compound & functional & remark & estimated Tauc optical gap [eV] \\
\hline
amorphous Ti-Ba-Zr-O (cation ratio Ti:Ba:Zr = 63:28:9) & ML-r2SCAN with HSE06's shift & a learned potential made the glass; this method failed a lab check & 4.4 \\
amorphous antimony-tellurium-sulfur (66 at.% Sb, 23 at.% Te and 11 at.% S) & ML-r2SCAN with HSE06's shift & a learned potential made the glass; this method failed a lab check & 0.3 \\